Estimated by a model fitted to DFT

| Formula | Theory | Work of separation [J m-2] |
|---|---|---|
| LuMg (100) on top of In (101) | estimated r2SCAN+rVV10 | 2.32 |
| rhombohedral MoS2 (0001) on top of GaSe (0001) [P6_3/mmc] | estimated r2SCAN+rVV10 | 0.27 |